Values estimated by a neural network for real and hypothetical materials:

Within ML-r²SCAN+rVV10 with HSE06 band edges, monolayer HfS2 on Pb(100) (remark: this method failed a lab check) is found to have an n-type SBH of 0.26 eV.
Within ML-r²SCAN+rVV10 with HSE06 band edges, the HfTe<sub>2</sub>/SnO monolayer contact (remark: this method failed a lab check) is found to have an n-type SBH of 2.63 eV.
monolayer ZrSe2 on Y(0001) was studied in ML-r²SCAN+rVV10 with HSE06 band edges (remark: this method failed a lab check), where its n-type SBH equals 0.27 eV.
the PtTe/MoSSe monolayer (Se side down) contact was studied in ML-r²SCAN+rVV10 with HSE06 band edges (remark: this method failed a lab check), where its n-type SBH equals 1.17 eV.